* Ba2ZrO4 (space group Pbam), (111) slab: ML-DFT (r2SCAN) ionisation energy 3.83 eV
* CsZnS4 (space group P2_12_12_1), (001) slab: ML-DFT (r2SCAN) ionisation energy 4.02 eV
* potassium trivanadate (KV3O8) (space group P2_1/m), (10-1) slab: ML-DFT (r2SCAN) ionisation energy 7.18 eV
* Y2CSe (space group P6_3/mmc), (10-10) slab: ML-r2SCAN+rVV10 ionisation energy 4.21 eV
* Sn2BiScO6 (space group Fm-3m), (100) slab: ML-DFT (r2SCAN) ionisation energy 5.03 eV
* RbLi6NbO6 (space group R-3m), (0001) slab: ML-DFT (r2SCAN) ionisation energy 2.45 eV
* silver ferrite (AgFeO2) (space group P6_3/mmc), (10-10) slab: ML-DFT (r2SCAN) ionisation energy 5.21 eV
* SrCaSn (space group Pnma), (100) slab: ML-DFT (r2SCAN) ionisation energy 2.34 eV